Estimates, from a fitted model

For each compound: ML-estimated volume modulus [GPa]; ML-estimated formation energy [eV per atom]
ZrLu is 65 -0.09
Nd$_2$Zn$_2$GeH$_2$O$_8$ is 111 -2.4
silver iridium oxide Ag$_2$IrO$_3$ is 133 -0.53
BaSe2O6F2 is 31.1 -1.7
Sr$_2$Tl$_3$CoSi$_3$Ge is 59 -0.29
ErAsO$_4$ is 144 -2.7
CrSiHO$_4$ is 134 -2.4
BaClF5 is 25.3 -2.1
TbO4 [P4/mbm] is 72 -2.0
KAl$_5$Co$_2$GeO$_{12}$ is 117 -2.7
rhodium gallium carbide Rh$_2$GaC is 216 -0.31
BeRu3 is 267 -0.08
tin bismuth oxide Sn$_2$Bi$_2$O$_7$ is 167 -1.7
SeSi is 27.1 -0.43
rubidium palladium phosphide Rb$_2$PdP$_2$ is 22.1 -0.60
RbEu(NiAs)4 is 48.3 -0.59
Ca2GdNbO6 is 142 -3.4
scandium niobium gallium carbide ScNbGaC is 146 -0.71
lithium tin carbide Li$_2$SnC is 49.5 -0.11
Cr$_2$As$_4$O$_{13}$ [#14] is 64 -1.7
ScInRu is 119 -0.54
Mg(BrO$_3$)$_2$ is 21.3 -0.62
rubidium strontium iron phosphide RbSrFe$_4$P$_4$ is 67 -0.68
Co$_3$(VTe$_4$)$_2$ is 44.1 -0.31
zirconium tin sulfide ZrSnS [#129] is 110 -1.3
CdGa$_3$ intermetallic is 54 0.00
Na(FeAs$_3$)$_4$ is 114 -0.25
lanthanum cobalt oxide LaCoO is 104 -1.9
Mg$_3$Sb$_{0.597}$As$_{0.398}$Bi$_{0.995}$Te$_{0.01}$ is 44.9 -0.46
Si$_2$Os is 222 -0.39
aluminum cobalt oxide AlCo$_3$O$_6$ is 220 -1.8
PrW4P12 is 155 -0.51